These calculated values have been blurred a little, so none is exact

monoclinic ZrO2, first-neighbour pair formed by the O interstitial and an extra H atom between lattice sites | approximate HSE06 | position of the +1/-1 level above the VBM 2.06 eV
ZnO (P63mc), interstitial hafnium diffusion, wurtzite, charge +4 | approximate r2SCAN | diffusion barrier (within the (0 0 1) plane) 1.51 eV
wurtzite GaN, Li replacing a Ga atom beside In at a Ga site | approximate HSE06 | transition level above valence band (+1/0) 0.35 eV
β-Ga2O3, complex of In at a site normally held by Ga and In at a site normally held by Ga at nearest-neighbour separation | approximate HSE06 | reaction energy gain for In_Ga(0) + In_Ga(0) → In_Ga–In_Ga(0) 0.24 eV
SnO, Cl_i, q = -1, tetragonal | approximate r2SCAN | migration barrier (within the (0 0 1) plane) 0.1 eV
m-HfO2, O monovacancy with Lu substituting for Hf as its nearest neighbour | approximate HSE06 | binding energy, neutral complex from neutral partners 4.43 eV
bulk 2H-MoS2, N on the S site paired with Ti replacing a Mo atom | approximate HSE06 | energy gain upon N_S(-1) + Ti_Mo(-1) → N_S–Ti_Mo(-2) -0.26 eV
zinc-blende GaAs, Cu_Ga substitutional defect and the Sn_Ga substitutional defect side by side | approximate HSE06 | binding energy (positive if they attract) (Cu_Ga(-2) + Sn_Ga(+1) → Cu_Ga–Sn_Ga(-1)) 0.67 eV
α-quartz SiO2, C at a site normally held by O and an empty O lattice site side by side | approximate HSE06 (remark: C_O–v_O(-1) has rearranged away from the named sites) | binding energy (attraction positive) for C_O(-1) + v_O(0) → C_O–v_O(-1) 1.71 eV
α-Al2O3, C_Al-C_Al complex | approximate HSE06 | stabilization energy of the pair in C_Al(+1) + C_Al(+2) → C_Al–C_Al(+3) 1 eV
rhombohedral perovskite LaAlO3, vacant oxygen site beside an oxygen vacancy | approximate HSE06 | E_C − ε(+1/0) 1.03 eV
AlN, Y on Al moving with a neighbouring V_Al [-3], wurtzite | approximate HSE06 | activation energy for migration (within the (0 0 1) plane) 2.58 eV
WSe2, interstitial Ru atom [0], bulk 2H, unpaired electrons: 2 | approximate r2SCAN | migration energy (within the (0 0 1) plane) 0.7 eV
silicon, Ga on Si's site next to Zn on Si's site | approximate HSE06 | binding energy (positive if they attract) (Fermi level at mid-gap) 0.29 eV
GaP (F-43m), tungsten migration by the interstitial mechanism, zinc-blende, charge 0 | approximate HSE06 (remark: If the spin changes on the way, to 2 unpaired electrons, the barrier in r2SCAN in the smaller cell could be as low as 2.00 eV; If the spin changes on the way, to 4 unpaired electrons, the barrier in r2SCAN could be as low as 1.76 eV; If the spin changes on the way, to 4 unpaired electrons, the barrier in HSE06 could be as low as 1.84 eV) | rate-limiting migration barrier (in all three dimensions) 2.41 eV
zircon, ZrSiO4, N interstitial [+3] | approximate HSE06 | migration barrier (in all three dimensions) 2.29 eV